Values estimated by a neural network for possibly hypothetical materials (not simulated directly):

The (1 0 1) facet of GaSb₃Te₆ [P2₁/m] was studied in ML-r2SCAN+rVV10, where its ionization potential (IP) equals 4.8 eV.
The (1 1 0) facet of CaMn₃La₈O₁₆ [P4̄m2] was studied in ML-r²SCAN, where its ionization potential (IP) equals 3.2 eV.
Within ML-r2SCAN+rVV10, the (0 1 1̄) facet of SrMg₄Ga₃Te₅Se₄ [P1] is found to have an ionization potential (IP) of 5.1 eV.
Within ML-r²SCAN, the (1 1 0) facet of La₃AlO₆ [Cmc2₁] is found to have an ionization potential (IP) of 4.8 eV.